Neural-network predictions (not simulated directly)

Calculations on BiMg2O4 [No. 227] with ML-DFT-r2SCAN yield an E_coh (SOC) of 4.34 eV atom⁻¹.

With ML-DFT-r2SCAN, we obtain for Ti6AlIr5 [Cmme] an E_coh (SOC) of 6.18 eV atom⁻¹.

With ML-DFT-r2SCAN, we obtain for ZrTi2Co [Pnma] an E_coh (SOC) of 5.03 eV atom⁻¹.

With ML-DFT-r2SCAN, we obtain for ordered Fr3LiSn1.5Ge0.5O6 [No. 148] an E_coh (SOC) of 3.97 eV atom⁻¹.

Calculations on Al2Au2FeGaIr2 [No. 115] with ML-DFT-r2SCAN yield an E_coh (SOC) of 4.71 eV atom⁻¹.

With ML-DFT-r2SCAN, we obtain for AlHfV [No. 194] an E_coh (SOC) of 5.05 eV atom⁻¹.

Calculations on Mg9Ni2O15TeTi [No. 2] with ML-DFT-r2SCAN yield an E_coh (SOC) of 5.11 eV atom⁻¹.

Calculations on Al2Au3La7Pd8Y5 [No. 160] with ML-DFT-r2SCAN yield an E_coh (SOC) of 4.77 eV atom⁻¹.

With ML-DFT-r2SCAN, we obtain for HfK15La2O12 [No. 65] an E_coh (SOC) of 3.98 eV atom⁻¹.

With ML-DFT-r2SCAN, we obtain for Sr2RhIrIn4 [Amm2] an E_coh (SOC) of 3.57 eV atom⁻¹.

With ML-DFT-r2SCAN, we obtain for Al2FeIrPtSn2Zr2 [No. 6] an E_coh (SOC) of 5.16 eV atom⁻¹.

Calculations on Y3Pd12Sb [P4/mmm] with ML-DFT-r2SCAN yield an E_coh (SOC) of 4.76 eV atom⁻¹.

Calculations on Ag2Ba6Rh [No. 14] with ML-DFT-r2SCAN yield an E_coh (SOC) of 2.79 eV atom⁻¹.

With ML-r2SCAN+rVV10, we obtain for CoTe2V [No. 14] an E_coh (SOC) of 3.88 eV atom⁻¹.

Calculations on Ni4MoSb4 [I4/m] with ML-DFT-r2SCAN yield an E_coh (SOC) of 3.87 eV atom⁻¹.

With ML-DFT-r2SCAN, we obtain for Ti5MnGa4 [P4/mmm] an E_coh (SOC) of 4.16 eV atom⁻¹.

With ML-DFT-r2SCAN, we obtain for P8N [P42/mnm] an E_coh (SOC) of 3.52 eV atom⁻¹.

With ML-DFT-r2SCAN, we obtain for Ca2CrO5 [P21/c] an E_coh (SOC) of 5.36 eV atom⁻¹.

Calculations on BaLaLiSe3 [No. 11] with ML-r2SCAN+rVV10 yield an E_coh (SOC) of 4.79 eV atom⁻¹.

Calculations on Ba2BiCuS5 [No. 36] with ML-r2SCAN+rVV10 yield an E_coh (SOC) of 4.07 eV atom⁻¹.

Calculations on O4Pb3Se8Zr3 [No. 13] with ML-DFT-r2SCAN yield an E_coh (SOC) of 4.55 eV atom⁻¹.

With ML-DFT-r2SCAN, we obtain for Sr2CaWO6 [P21/c] an E_coh (SOC) of 6.09 eV atom⁻¹.

Calculations on ordered Zn0.6Cd0.4Au7Se2 [No. 12] with ML-DFT-r2SCAN yield an E_coh (SOC) of 3.18 eV atom⁻¹.

Calculations on BiLu2Te6Y [No. 36] with ML-DFT-r2SCAN yield an E_coh (SOC) of 3.82 eV atom⁻¹.

Calculations on MgPdSn3 [C2/m] with ML-DFT-r2SCAN yield an E_coh (SOC) of 3.20 eV atom⁻¹.

Calculations on As4Ba2Ca3Zn [No. 115] with ML-DFT-r2SCAN yield an E_coh (SOC) of 3.57 eV atom⁻¹.

Calculations on Ir9Si2Ta [No. 123] with ML-DFT-r2SCAN yield an E_coh (SOC) of 6.74 eV atom⁻¹.

With ML-DFT-r2SCAN, we obtain for V4ZnCo2Ni18 [Cmcm] an E_coh (SOC) of 4.65 eV atom⁻¹.

Calculations on ordered Rb0.5K0.5ZnCl3 [No. 15] with ML-r2SCAN+rVV10 yield an E_coh (SOC) of 3.06 eV atom⁻¹.

With ML-DFT-r2SCAN, we obtain for ScTa2Ga3Ni4Ir2 [P63/mmc] an E_coh (SOC) of 5.45 eV atom⁻¹.

Calculations on PdZnZr [No. 63] with ML-DFT-r2SCAN yield an E_coh (SOC) of 4.31 eV atom⁻¹.

With ML-DFT-r2SCAN, we obtain for YbFe21Se30 [Fd-3m] an E_coh (SOC) of 3.71 eV atom⁻¹.